Estimates from a network trained on simulations for materials that may not exist (not first-principles results)

Crystal & Method & Remark & Φ$_{Bn}$ [eV] \\
\hline
Be$_2$Fe/O-terminated diamond(110) Schottky junction & ML-r2SCAN with HSE06 band edges & this method failed a lab check & 2.71 \\